Estimated by a model fitted to DFT

1. R32 Ni3S2(10-11) on Pm-3m CoGa(110): ML-r²SCAN+rVV10 work of separation 1.91 J/m²
2. tetragonal V8N(110)/orthorhombic NiSi(111) interface: ML-r²SCAN+rVV10 work of separation 4.84 J/m²
3. hexagonal Nd(0001)/tetragonal Nb4O5(201) interface: ML-r²SCAN+rVV10 work of separation 2.3 J/m²
4. tetragonal TaRu(101)/cubic TaC(100) interface: ML-r²SCAN+rVV10 work of separation 3.41 J/m²